Estimates, from a fitted model

ML-estimated volume per atom [Å³]
LaRu3B: 15.32
(AsH4)2Cd2(SO4)3: 11.27
barium hexafluoropalladate(IV) (BaPdF6): 14.28
Al2InAgSe2: 23.6
YAuBr6: 32.4
BaZnMg2(BO3)2F2: 11.34
Pd0.1Ba0.9PtF6: 14.41
Rb4Nb2Fe4Ge6O25: 15.07